Learned estimates of DFT results for known or invented materials (not calculations):

With ML-r2SCAN, we obtain for hexagonal MgGaSi (space group #187) an interband imaginary permittivity ε″ at 5 eV of 5.93.
With ML-r2SCAN, we obtain for tetragonal SrLa2Au9 (space group #123) an interband imaginary permittivity ε″ at 5 eV of 7.20.
With ML-r2SCAN, we obtain for tetragonal Cu4ScP4 (space group #121) an interband imaginary permittivity ε″ at 5 eV of 9.0.
With ML-r2SCAN, we obtain for La2SnMo (space group P63/mmc) an interband imaginary permittivity ε″ at 5 eV of 8.10.